{"formula": "amorphous Ge16As33Se36Te15", "xc": "an ML model of a learned potential", "mass density (ρ) [g/cc]": 4.49}
{"formula": "amorphous Sb19Si8Ge43S30", "xc": "an ML model of a learned potential", "mass density (ρ) [g/cc]": 4.14}